A fitted model's guesses for possibly hypothetical materials (not simulated directly):

[ML-r2SCAN] MnRuFe2 [P4/nmm]: minimum principal-axis bare plasma energy ħω_p,min = 2.70 eV
[ML-r2SCAN] Y3CoIn3Ge2 [P-62m]: minimum principal-axis bare plasma energy ħω_p,min = 2.40 eV